Estimated by a model fitted to DFT

fluorite CeO2, N_O substitutional defect paired with the K_Ce substitutional defect at nearest-neighbour distance | ML-predicted HSE06 | binding energy (positive if they attract) (K_Ce(-2) + N_O(+4) → K_Ce–N_O(+2)): 3.04 eV